Surrogate-model predictions

| Crystal | Symmetry | System | Method | Result |
|---|---|---|---|---|
| α-Al2O3 | - | complex of the Al monovacancy and the S-on-O substitution at nearest-neighbour separation | ML-estimated HSE06 | defect-pair binding energy for S_O(+2) + v_Al(+2) → S_O–v_Al(+4) 6.74 eV |
| MgO | Fm-3m | Ca_Mg-Cl_i pair | ML-HSE06 | binding energy (positive if they attract) (between neutral defects) 0.28 eV |
| monoclinic HfO2 | - | substitutional boron on the hafnium sublattice next to carbon in place of one hafnium atom | ML-HSE06 | fixed-charge binding energy (q = -4) 0.82 eV |
| 2H-WSe2 | - | substitutional molybdenum on the tungsten sublattice paired with tin at a tungsten site | ML-predicted HSE06 | E_B (neutral) -0.17 eV |
| 2H-MoS2 | P63/mmc | nearest-neighbour pair of La substituting for Mo and the Mo vacancy | ML-predicted HSE06 | binding energy of the 0 complex 2.28 eV |
| diamond cubic Si | Fd-3m | substitutional phosphorus on the silicon sublattice next to an extra, interstitial silicon atom | surrogate HSE06 | fixed-charge binding energy (q = +3) -0.72 eV |
| diamond-cubic Ge | - | nearest-neighbour configuration of a single Be interstitial and substitutional Al on the Ge site | ML-predicted HSE06 | pair binding energy at total charge +1 0.87 eV |
| alpha-quartz SiO2 | P3221 | one O atom in an interstitial position and F at an interstitial site on neighbouring sites | ML-estimated HSE06 | binding energy in the neutral charge state 1.91 eV |
| rutile GeO2 | - | Si on the O site next to Ta replacing a Ge atom | ML-estimated HSE06 | fixed-charge binding energy for Si_O(+2) + Ta_Ge(+1) → Si_O–Ta_Ge(+3) -0.4 eV |
| diamond | - | O_C substitutional defect with a single Pd atom replacing C as its nearest neighbour | ML-HSE06 | defect-pair binding energy for O_C(0) + Pd_C(-1) → O_C–Pd_C(-1) 4.55 eV |
| monoclinic ZrO2 | - | phosphorus atom occupying a zirconium site paired with zinc at a zirconium site | estimated HSE06 | defect-pair binding energy for P_Zr(+1) + Zn_Zr(0) → P_Zr–Zn_Zr(+1) 0.92 eV |
| cubic BN | - | Si_N substitution beside Ga substituting for B | ML-predicted HSE06 | complex binding energy with E_F at the conduction band's bottom -0.21 eV |
| bixbyite In2O3 | Ia-3 | Be substituting for In as a nearest neighbour of Cu at an interstitial site | ML-HSE06 | neutral complex dissociation energy 2.76 eV |
| wurtzite GaN | - | nearest-neighbour pair of one Lu atom in place of a host Ga atom and Sn occupying one Ga site | ML-predicted HSE06 | equilibrium binding energy at the valence band's top -0.03 eV |
| 4H-SiC | P6₃mc | vanadium interstitial defect next to a B-on-C substitution | ML-HSE06 | pair binding energy for EF at the VBM (> 0 is attractive) 1.75 eV |
| zinc-blende InP | - | Sr-on-In substitution and the Ni_i defect side by side | ML-HSE06 | defect-pair binding energy for Sr_In(-1) + Ni_i(+2) → Sr_In–Ni_i(+1) 0.91 eV |
| cuprite dicopper oxide | - | complex of a beryllium dopant on a copper site and a vanadium interstitial defect | ML-HSE | association energy (neutral defects, positive = bound) 0.84 eV |
| β-Ga2O3 | - | Al substituting for Ga and Nb substituting for Ga side by side | ML-HSE06 | binding energy, neutral complex from neutral partners 0.01 eV |
| β-Si3N4 | - | nearest-neighbor pair of a S atom occupying a N site and Mg substituting for Si | ML-estimated HSE06 | pair binding energy at total charge -1 1.84 eV |
| bixbyite Sc2O3 | - | molybdenum atom occupying a scandium site beside indium replacing a scandium atom | ML-estimated HSE06 | binding energy (Fermi level at the conduction band's bottom) -0.18 eV |
| cubic BAs | - | N on As's site next to interstitial Mn | ML-predicted HSE06 | binding energy (attraction positive) for N_As(-1) + Mn_i(0) → N_As–Mn_i(-1) 1.3 eV |
| hafnon, HfSiO4 | - | Zn_Hf-V_O pair | surrogate HSE06 | fixed-charge binding energy (q = +1) 1.82 eV |
| wurtzite ZnO | - | Sc on the Zn sublattice immediately neighbouring substitutional Cu on the Zn site | estimated HSE06 | binding energy associated with Cu_Zn(0) + Sc_Zn(+1) → Cu_Zn–Sc_Zn(+1) 0.1 eV |
| Hf0.5Zr0.5O2 in hafnia's polar orthorhombic form, with Hf and Zr in alternate (001) planes | - | Ta_Hf substitution beside S substituting for O | ML-predicted HSE06 | binding energy (positive if they attract) (S_O(0) + Ta_Hf(+1) → S_O–Ta_Hf(+1)) 0.32 eV |
| wurtzite AlN | - | B-on-Al substitution with an extra C atom between lattice sites as its nearest neighbour | ML-estimated HSE06 | energy released by the reaction B_Al(0) + C_i(-1) → B_Al–C_i(-1) 1.63 eV |
| anatase TiO2 | - | single O vacancy directly beside In occupying one Ti site | ML-HSE06 | energy released by the reaction In_Ti(-1) + v_O(+2) → In_Ti–v_O(+1) 0.3 eV |
| hexagonal La2O3 | - | complex of an Y atom occupying a La site and a Li atom at an interstitial site | surrogate HSE06 | equilibrium binding energy at mid-gap 0.21 eV |
| cubic Y2O3 | - | Hf_Y substitutional defect in the first coordination shell of Mn at a site normally held by Y | ML-estimated HSE06 | complex binding energy for total charge -2 0.45 eV |